amorphous germanium-tellurium-selenium (21 at.% Ge, 12 at.% Te and 67 at.% Se) by ML-r2SCAN+rVV10 (remark: a learned potential made the glass) => density 4.37 g cm⁻³
Ni2Ir (I4/mmm) by ML-r2SCAN meta-GGA => plasma energy 6.38 eV